Estimated by a model fitted to DFT

formula	theory	remark	work of separation (WoS) [J/m2]
hexagonal Mg(0001) covered by orthorhombic ScGe(111)	ML-estimated r²SCAN+rVV10	-	1.42
orthorhombic BaZnOS(010) covered by cubic NbN(100)	ML-estimated r²SCAN+rVV10	this method failed a lab check: work of separation	0.69
orthorhombic Ca$_{3}$VN$_{3}$(100) covered by monoclinic LuNbO$_{4}$(010)	ML-estimated r²SCAN+rVV10	-	1
tetragonal Na$_{4}$OI$_{2}$(001) covered by cubic NiSi$_{2}$(111)	ML-estimated r²SCAN+rVV10	this method failed a lab check: work of separation	0.33
F-43m NbRuSb(110) on P42/nmc HfO2(100)	ML-estimated r²SCAN+rVV10	-	1.94
cubic BaSnO$_{3}$(100) covered by trigonal Ac$_{2}$O$_{3}$(0001)	ML-estimated r²SCAN+rVV10	-	1.8
Pm-3m TaIr3(100) on P63/mmc Os(0001)	ML-estimated r²SCAN+rVV10	-	6.21
hexagonal Zr$_{5}$Si$_{3}$(10-11) covered by cubic NiAl(110)	ML-estimated r²SCAN+rVV10	-	2.92